Estimated by a model fitted to DFT

surrogate r2SCAN+rVV10 run on Co(111) [Fm3̄m] covered by BaNb₇O₉(001) [P4/mmm] finished: work of separation = 1.6 J/m²
surrogate r2SCAN+rVV10 run on ZnTe(111)B [F4̄3m] covered by C(0001) [P6₃/mmc] (remark: this method failed a lab check: work of separation) finished: work of separation = 0.2 J/m²
surrogate r2SCAN+rVV10 run on C2/c BiVO4(010) on I23 Bi12GeO20(100) finished: work of separation = 0.8 J/m²
surrogate r2SCAN+rVV10 run on Fm-3m PtSn2(111) on R-3m RbSmS2(10-14) (remark: this method failed a lab check: work of separation) finished: work of separation = 0.6 J/m²
surrogate r2SCAN+rVV10 run on NdScO₃(100) [Pnma] covered by Yb(100) [Fm3̄m] (remark: this method failed a lab check: work of separation) finished: work of separation = 1.4 J/m²
surrogate r2SCAN+rVV10 run on ZnS(111)A [F4̄3m] covered by GaP(111)B [F4̄3m] finished: work of separation = 2.3 J/m²
surrogate r2SCAN+rVV10 run on WO₂(100) (tugarinovite type) covered by Na(110) (remark: this method has passed no lab check, and failed one on pairs that react) finished: work of separation = 1.1 J/m²
surrogate r2SCAN+rVV10 run on Pd₄S(100) [P4̄2₁c] covered by Pd₂B(010) [Pnnm] finished: work of separation = 3.2 J/m²
surrogate r2SCAN+rVV10 run on MoP(101̄1) [P6̄m2] covered by Ag₃Sn(021) [Pmmn] finished: work of separation = 2.3 J/m²
surrogate r2SCAN+rVV10 run on LaSeF(0001) [P6₃/mmc] covered by TiSe₂(0001) [P3̄m1] (remark: this method failed a lab check: work of separation) finished: work of separation = 0.3 J/m²
surrogate r2SCAN+rVV10 run on GeS(100) [Pnma] covered by NbIr(100) [P4/mmm] (remark: this method failed a lab check: work of separation) finished: work of separation = 3.2 J/m²
surrogate r2SCAN+rVV10 run on HfGeTe₄(010) [Cmc2₁] covered by AlInP₂(112) [P4̄m2] [zincblende (110)] finished: work of separation = 0.4 J/m²